Surrogate-model predictions

monoclinic HfO2 (P21/c), Si on O's site next to Zr on Hf's site / ML-HSE06 / binding energy when E_F lies at mid-gap: 0.22 eV
diamond, Cu interstitial with the C interstitial as its nearest neighbour / ML-predicted HSE06 / binding energy for C_i(0) + Cu_i(0) → C_i–Cu_i(0): 3.78 eV
diamond cubic Si, Ag_Si-Mn_i pair / estimated HSE06 / binding energy (positive if they attract) (Ag_Si(-1) + Mn_i(+1) → Ag_Si–Mn_i(0)): 1.86 eV
Hf0.5Zr0.5O2 in hafnia's polar orthorhombic form, with Hf and Zr in alternate (001) planes, single Ge atom replacing Hf with one Ta atom in place of a host Zr atom as its nearest neighbour / ML-estimated HSE06 / complex binding energy, Ge_Hf(-2) + Ta_Zr(+1) → Ge_Hf–Ta_Zr(-1): 0.49 eV
rutile GeO2, C atom occupying an O site next to Ga substituting for Ge / ML-predicted HSE06 / binding energy (positive if they attract) (C_O(-1) + Ga_Ge(-1) → C_O–Ga_Ge(-2)): -0.7 eV
α-quartz SiO2, As substituting for O and Sb at a site normally held by Si side by side / estimated HSE06 / binding energy with pair and constituents neutral: 3.83 eV
wurtzite beryllia (P6$_{3}$mc, #186), Se substituting for O neighboring an interstitial vanadium atom / ML-predicted HSE / binding energy (positive if they attract) (Fermi level at the valence band's top): -2.21 eV
bixbyite In2O3, Ge atom occupying an In site paired with La at an In site / surrogate HSE06 / binding energy (positive if they attract) (Fermi level at the conduction band's bottom): 0.2 eV
wurtzite GaN (P63mc), Ga_i interstitial beside Ta replacing a Ga atom / ML-predicted HSE06 / binding energy (Fermi level at the valence band's top): -2.16 eV
alpha-CaF2, Sc in place of one Ca atom paired with a Ni interstitial / estimated HSE06 / charge-neutral pair binding energy: 0.64 eV
zinc-blende InP, interstitial Cl next to interstitial H / estimated HSE06 / pair binding energy at total charge +2: 0.05 eV
α-Al2O3, Fe on the Al site next to a Mo_Al substitution / ML-HSE06 / binding energy (attraction positive) for Fe_Al(0) + Mo_Al(+2) → Fe_Al–Mo_Al(+2): 0.21 eV
2H-MoS2 (P63/mmc), first-neighbour pair formed by O occupying one S site and Y at a site normally held by Mo / ML-HSE06 / binding energy for E_F pinned at the valence band's top: 0.82 eV
ZB GaAs, extra Li atom between lattice sites directly beside one Co atom in an interstitial position / ML-estimated HSE06 / binding energy (positive if they attract) (Co_i(+1) + Li_i(+1) → Co_i–Li_i(+2)): -0.23 eV
wurtzite ZnO, silver atom occupying a zinc site paired with substitutional carbon on the oxygen sublattice / surrogate HSE06 / equilibrium binding energy at the valence band's top: 2.93 eV
monoclinic ZrO2, B on the Zr sublattice with the C_O substitutional defect as its nearest neighbour / estimated HSE06 / energy lowering upon pairing, B_Zr(-1) + C_O(-2) → B_Zr–C_O(-3): 0.53 eV
rock-salt MgO, Ge on Mg's site next to interstitial Mn / ML-predicted HSE06 / binding energy when E_F lies at mid-gap: -0.37 eV
zircon-type hafnium silicate, pair made of B incorporated on the Hf sublattice and a vanadium interstitial / ML-HSE06 / E_bind ((B_Hf–vanadium_i)⁻¹ from B_Hf⁻¹ + vanadium_i⁰, > 0 is attractive): 2.42 eV
3C-SiC (F-43m), iron interstitial beside titanium in place of one carbon atom / ML-HSE06 / binding energy in the neutral charge state: 0.6 eV
litharge-type SnO, Fe on Sn's site next to O on Sn's site / estimated HSE06 / defect-pair binding energy for Fe_Sn(+1) + O_Sn(0) → Fe_Sn–O_Sn(+1): 0.21 eV
anatase TiO2 (I41/amd), Sc on Ti's site next to Ta on Ti's site / ML-predicted HSE06 / binding energy (positive if they attract) (Fermi level at the conduction band's bottom): 0.07 eV
fluorite CeO2, Re_Ce-Mn_i pair / ML-predicted HSE06 / binding energy of the complex formed via Re_Ce(+3) + Mn_i(+5) → Re_Ce–Mn_i(+8): -1.26 eV
diamond-cubic Ge, Au on Ge's site next to C on Ge's site / ML-predicted HSE06 / energy released by the reaction Au_Ge(-1) + C_Ge(0) → Au_Ge–C_Ge(-1): 0.28 eV
zinc-blende CdTe, C_Te-Co_i pair / estimated HSE06 / binding energy (positive if they attract) (between neutral defects): 2.46 eV